Surrogate-model predictions

rock-salt lithium fluoride (100) with a tetragonal dimolybdenum boride (001) overlayer; ML-estimated r2SCAN+rVV10 (remark: this method failed a lab check: work of separation); work of separation: 0.71 J/m^2
Pm-3m PbTiO3(100) on I4/mmm Sr2ZnN2(110); ML-estimated r2SCAN+rVV10; work of separation: 1.63 J/m^2
calcium stannate (001) (orthorhombic perovskite type) covered by bismuth (0001); ML-estimated r2SCAN+rVV10 (remark: this method failed a lab check: a work of adhesion's change between two substrates); work of separation: 0.47 J/m^2
osmium diboride (210) (ruthenium diboride type) covered by tantalum (110); ML-estimated r2SCAN+rVV10 (remark: this method has passed no lab check, and failed one on pairs that react); work of separation: 5.02 J/m^2
Pnma HfSi(210) on Fm-3m PmPo(100); ML-estimated r2SCAN+rVV10; work of separation: 1.4 J/m^2
rock-salt magnesium oxide (100) with a B2 VTc (100) overlayer; ML-estimated r2SCAN+rVV10 (remark: this method failed a lab check: work of separation); work of separation: 2.83 J/m^2
cubic cadmium sulfide (100) with a cubic lanthanum phosphide (100) overlayer; ML-estimated r2SCAN+rVV10; work of separation: 1.16 J/m^2
trigonal aluminum phosphate (0001) with an orthorhombic Ca3VN3 (010) overlayer; ML-estimated r2SCAN+rVV10; work of separation: 2.3 J/m^2